junction between CdSe0.75Te0.25 and In0.8125Al0.1875As grown on InP(110) | ML-HSE06 + spin-orbit coupling (remark: this method failed a lab check) | barrier height for electrons going from CdSe0.75Te0.25 to In0.8125Al0.1875As: 0.03 eV
amorphous Nb0.07Si0.5C0.23N0.2 (2.835 g/cc) | ML-r2SCAN+rVV10 (remark: a learned potential made the glass) | ΔE_f: -0.27 eV/atom
Bi(0001) on ZrO2(210) (polar orthorhombic hafnia structure) | ML-r2SCAN+rVV10 with HSE06 band edges | n-type SBH: 2.22 eV
Rh4Fe3(10-14) [R-3m] | ML-DFT (r2SCAN) | work function φ: 4.41 eV
amorphous Zr59Ta30Co11 oxide | ML-r2SCAN+rVV10 (remark: a learned potential made the glass) | modulus of elasticity: 121 GPa
Pt4NiS5 [P42/m] | ML-DFT (r2SCAN) | rigidity modulus: 45.5 GPa
Ag3Na2BaK2P3 [I-42d] | ML-DFT (r2SCAN) | estimated band gap: 1.09 eV
CuTiS3 [Pnma] | ML-hybrid DFT (HSE06) | estimated band gap: 0.00 eV
Mo2NdYN6(02-21) [R3] | ML-DFT (r2SCAN) | surface energy γ: 1.37 J/m^2
OsNa6O5 [I4mm] | ML-DFT (r2SCAN) | m_e*: 15.5 m_0
Hf12Al17CuNi9 [Pma2], (100) surface | ML-DFT (r2SCAN) | work function φ: 4.36 eV
CdZnTe2(001) [zincblende (100)] with a PrB6(111) overlayer, lattice match 2 | ML-r2SCAN+rVV10 (remark: this method failed a lab check) | work of separation: 0.60 J/m^2
interface between K(110) and BaO-terminated BaZrO3(001) | ML-r2SCAN+rVV10 (remark: this method failed a lab check) | work of separation: 0.30 J/m^2
VAgSr2O6 [Cmcm] | ML-DFT (r2SCAN) | rigidity modulus: 27.9 GPa
NaAsF4 [P21/c] | ML-hybrid DFT (HSE06) | estimated band gap: 6.57 eV
Pd [Fm-3m], dilute Ni solute | ML-DFT (r2SCAN) | solution energy relative to the elemental solute: 0.03 eV
Ti7Hf2Mg3Li12N18 [C2/m], neutral N vacancy defect (VN), N-rich | ML-DFT (r2SCAN) | energy of formation: 3.25 eV
MnTi(SO4)3 [R3c] | ML-r2SCAN+U | m_e*: 8.0 m_0
La3Ge6N11 [P4bm] | ML-r2SCAN, quasi-harmonic to first order | average linear CTE at 300 K (r2SCAN): 4.4 10⁻⁶/K
film of body-centered cubic W(100) on CuAlS2(101) | ML-r2SCAN+rVV10 with HSE06 band edges (remark: this method failed a lab check) | n-type SBH: 1.54 eV
amorphous Si0.72Ti0.28O2 | ML-r2SCAN+rVV10 (remark: a learned potential made the glass) | mass per unit volume: 2.50 g/cc
Al3Ru2Co(113) [P4/mmm] | ML-RPBE | RPBE ΔE_ads(*H): -0.63 eV
CrInTe2 [R-3m] | ML-r2SCAN+rVV10 | enthalpy of formation: -0.37 eV/atom
NiSe2O7 [P-1] | ML-DFT (r2SCAN) | low-frequency dielectric constant: 5.99